Estimates, from a fitted model

# ML-estimated lattice thermal conductivity [W m⁻¹ K⁻¹]
Cu0.0095Ag0.0005Bi2S3 | 1.01
Mg5.5Ni8.5P7 | 4.25
K2NiAs | 1.55
Bi2TeBr | 0.76
Sc0.9212Ni0.0188Fe4P12.08 | 10.0
Cd4Ga7As | 0.98
Bi0.96Sb0.04 | 1.62
CaZn1.6Cd0.4Sb2 | 1.57
Ba0.92Fe3.8Os0.2Sb12.04 | 1.79
YbCuP | 5.0
Mg5Si2O8F1.95Cl0.05 | 8.3
SrAgN | 3.00
TiSnTe3 | 1.34
Ta0.2025Nb0.6075SbNi | 3.50
TiLa2CdSb2 | 2.15
SrGe2P2 | 4.73
Ag0.1Li0.9MgAs | 2.67
LuNiN | 10.4
Nb0.86Co0.25Ni0.75Sb | 3.43
NbGaRu2 | 6.4
RuGe0.22Sb2Te0.78 | 1.42
CsLiAs2S4 | 0.93
BaFe2Te2 | 1.53
cubic AlInSb2 (#216) | 9.3
trigonal Li2YbBi2 (#164) | 1.96
ZrPdBi | 2.42
Ti6Ni20P13 | 4.20
Nb0.8Co0.9Sn0.1Sb | 3.42
AgBiTeO6 | 2.26
In0.79Fe0.21Sb | 2.36
GdPd4Cd2 | 2.06
EuFe2S4 | 3.12